compound; space group; system; theory; result
Ni3Sn; P63/mmc; (10-10) surface; an ML model of the study of adsorption in HSE06 (starting from r2SCAN's structures); hybrid-DFT (HSE06) adsorption energy for *S -1.61 eV
Zn2Si2AsP3; C2, #5; (20-1) surface plane; an ML model of the study of adsorption in HSE06+D4 (starting from r2SCAN+rVV10's structures); H adsorption energy (HSE06+D4) -0.40 eV